Estimates, from a fitted model

Columns: ML-estimated band gap [eV]; ML-estimated Young's modulus [GPa]
Zn0.06As0.92In0.94Te0.08 = 0.58 66
cubic Ge2.4C0.6N4 (No. 227) = 3.39 220
Ba4Ni2Sb2W2O15 = 2.76 120
Pr3Zr2S8Cl = 1.86 80
Sn0.9Ge0.1Br4 = 3.13 11
Cs2RbEuCl6 = 3.10 19
Sn0.04Te0.5Pb0.96Se0.35S0.15 = 0.28 62
Ga0.72Fe1.28O3 = 2.14 210